# Learned estimates of DFT results

| compound | functional | valence offset (film less substrate) [eV] |
|---|---|---|
| SiC₂N₄(110) covered by Ca₂SiO₄(100) | ML-r2SCAN+rVV10 with HSE06 band edges | 0.80 |
| P21/c As2Se3(010) on Amm2 BaTiO3(100) | ML-r2SCAN+rVV10 with HSE06 band edges | 1.43 |
| Na₂Se(111) covered by Se(101̄0) | ML-r2SCAN+rVV10 with HSE06 band edges | -0.13 |
| CaCN₂(011̄2) covered by SrHfO₃(101), fit 2 | ML-r2SCAN+rVV10 with HSE06 band edges | -1.29 |
| Cu₃TaTe₄(110) covered by cubic CdSe(110) | ML-r2SCAN+rVV10 with HSE06 band edges | -0.93 |
| CdP₂(010) covered by KZnF₃(110) | ML-r2SCAN+rVV10 with HSE06 band edges | -3.94 |
| rhombohedral GeTe(112̄0) covered by Li₂CN₂(101) | ML-r2SCAN+rVV10 with HSE06 band edges | -1.54 |
| cubic HfO₂(111) covered by CaSO₄(100) | ML-r2SCAN+rVV10 with HSE06 band edges | -1.02 |